{"compound": "La4Si2O7Se3", "space_group": "I41/amd", "system": "N on Se's site, in the growth that favours it most", "method": "ML-r²SCAN with HSE06 band edges", "remark": "further charges may be stable", "formation energy with Fermi level at valence band top (charge +1) [eV]": 3.25}
{"compound": "Sr2MgAs2", "space_group": "Cmc21", "system": "B replacing As (B(As)), growth conditions most conducive to defect formation", "method": "ML-r²SCAN+rVV10 with HSE06 band edges", "remark": "further charges may be stable", "formation energy with Fermi level at valence band top (charge +1) [eV]": 2.37}
{"compound": "spinel Mg2SiO4", "system": "F replacing O (F(O)), growth conditions most conducive to defect formation", "method": "ML-r²SCAN with HSE06 band edges", "remark": "further charges may be stable", "formation energy with Fermi level at valence band top (charge +1) [eV]": -2.07}
{"compound": "K2NaAlBi2", "space_group": "Ibam", "system": "missing Na atom (V(Na)), growth conditions most conducive to defect formation", "method": "ML-r²SCAN+rVV10 with HSE06 band edges", "remark": "further charges may be stable", "formation energy with Fermi level at valence band top (charge +1) [eV]": 1.11}
{"compound": "LiYP2Se6", "space_group": "Cc", "system": "interstitial H, in the growth that favours it most", "method": "ML-r²SCAN+rVV10 with HSE06 band edges", "remark": "further charges may be stable", "formation energy with Fermi level at valence band top (charge +1) [eV]": 0.22}
{"compound": "SrBiO2Br", "space_group": "Cmcm", "system": "interstitial H (H(i)), growth conditions most conducive to defect formation", "method": "ML-r²SCAN with HSE06 band edges", "remark": "further charges may be stable", "formation energy with Fermi level at valence band top (charge +1) [eV]": -1.07}
{"compound": "BaNdSn2S6", "space_group": "Pmc21", "system": "missing Sn atom (V(Sn)), growth conditions most conducive to defect formation", "method": "ML-r²SCAN+rVV10 with HSE06 band edges", "remark": "further charges may be stable", "formation energy with Fermi level at valence band top (charge +1) [eV]": 1.16}
{"compound": "Ca3Cu2Zn2As4", "space_group": "P-3m1", "system": "Mg replacing Cu (Mg(Cu)), growth conditions most conducive to defect formation", "method": "ML-r²SCAN with HSE06 band edges", "remark": "further charges may be stable", "formation energy with Fermi level at valence band top (charge +1) [eV]": 1.40}
{"compound": "Cu2SiSe3", "space_group": "Cc", "system": "P replacing Si (P(Si)), growth conditions most conducive to defect formation", "method": "ML-r²SCAN with HSE06 band edges", "remark": "further charges may be stable", "formation energy with Fermi level at valence band top (charge +1) [eV]": 1.40}
{"compound": "RuTeS3", "space_group": "Pnma", "system": "interstitial H, in the growth that favours it most", "method": "ML-r²SCAN+rVV10 with HSE06 band edges", "remark": "further charges may be stable", "formation energy with Fermi level at valence band top (charge +1) [eV]": 0.71}
{"compound": "gurimite (Ba3V2O8)", "system": "C replacing O (C(O)), growth conditions most conducive to defect formation", "method": "ML-r²SCAN with HSE06 band edges", "remark": "further charges may be stable", "formation energy with Fermi level at valence band top (charge +1) [eV]": 0.49}
{"compound": "Y2O3", "space_group": "Ia-3", "system": "interstitial H (H(i)), growth conditions most conducive to defect formation", "method": "ML-r²SCAN with HSE06 band edges", "remark": "further charges may be stable", "formation energy with Fermi level at valence band top (charge +1) [eV]": -1.94}